Predictions of a model fitted to DFT for materials that may not exist (not first-principles results)

SiAs2O7 [P63/m] by ML-r2SCAN shifted to the HSE06 gap -> predicted absorption edge offset above E_g 0.489 eV
Li2Hg(HF2)F4 [C2/m] by ML-r2SCAN shifted to the HSE06 gap -> predicted absorption edge offset above E_g 0.100 eV
Ag2Ca(SeO3)2 [C2/m] by ML-r2SCAN shifted to the HSE06 gap -> predicted absorption edge offset above E_g 0.556 eV
C3H12AlP [P21/m] by ML-r2SCAN+rVV10 shifted to the HSE06 gap -> predicted absorption edge offset above E_g 0.140 eV
ordered Sr0.5Ca0.5In2O4 [Pnma] by ML-r2SCAN shifted to the HSE06 gap -> predicted absorption edge offset above E_g 0.479 eV
RbNa2Cr5CuO13 [P-1] by ML-r2SCAN shifted to the HSE06 gap -> predicted absorption edge offset above E_g 0.026 eV
Sr2TeO5 [C2/c] by ML-r2SCAN shifted to the HSE06 gap -> predicted absorption edge offset above E_g 0.595 eV
double perovskite Ba2EuNbO6 [Fm-3m] by ML-r2SCAN shifted to the HSE06 gap -> predicted absorption edge offset above E_g 0.168 eV
CaGe2RuO7 [P4/nmm] by ML-r2SCAN+rVV10 shifted to the HSE06 gap -> predicted absorption edge offset above E_g 0.124 eV
potassium cobalt sulfide (KCoS6) [Cc] by ML-r2SCAN shifted to the HSE06 gap -> predicted absorption edge offset above E_g 0.070 eV
Tl2NiPu3O12 [C2/m] by ML-r2SCAN shifted to the HSE06 gap -> predicted absorption edge offset above E_g 0.132 eV
aluminum indium gallium antimonide (Al2In9Ga3Sb14) [P-3m1] by ML-r2SCAN+rVV10 shifted to the HSE06 gap -> predicted absorption edge offset above E_g 0.158 eV
La2O3 (lanthana) [P-421c] by ML-r2SCAN shifted to the HSE06 gap -> predicted absorption edge offset above E_g 0.305 eV
Ac5B4N9 [Pbcm] by ML-r2SCAN shifted to the HSE06 gap -> predicted absorption edge offset above E_g 0.498 eV
gold vanadium telluride (Au3VTe4) [P-43m] by ML-r2SCAN+rVV10 shifted to the HSE06 gap -> predicted absorption edge offset above E_g 0.358 eV
Rb3YBi2S3O3 [Cm] by ML-r2SCAN shifted to the HSE06 gap with spin–orbit coupling -> predicted absorption edge offset above E_g 0.129 eV
potassium barium bismuth hydride (K2BaBiH) [P-1] by ML-r2SCAN+rVV10 shifted to the HSE06 gap -> predicted absorption edge offset above E_g 0.193 eV
C12H6N2O4Pb [Pmn21] by ML-r2SCAN+rVV10 shifted to the HSE06 gap -> predicted absorption edge offset above E_g 0.108 eV
Cs4NpGaI6Cl6 [P-1] by ML-r2SCAN+rVV10 shifted to the HSE06 gap -> predicted absorption edge offset above E_g 0.085 eV
copper platinum fluoride (CuPtF6) [R-3] by ML-r2SCAN+U shifted to the HSE06 gap -> predicted absorption edge offset above E_g 0.081 eV
barium aluminum bromide (BaAl2Br8) [P2/c] by ML-r2SCAN+rVV10 shifted to the HSE06 gap -> predicted absorption edge offset above E_g 0.198 eV
sodium tungsten chloride (Na3WCl7) [P4/mbm] by ML-r2SCAN+U+rVV10 shifted to the HSE06 gap -> predicted absorption edge offset above E_g 0.735 eV
KY9Ta4P2O29 [P212121] by ML-r2SCAN shifted to the HSE06 gap -> predicted absorption edge offset above E_g 0.251 eV
Ag2TiF6 (silver hexafluorotitanate) [P-31m] by ML-r2SCAN shifted to the HSE06 gap -> predicted absorption edge offset above E_g 0.034 eV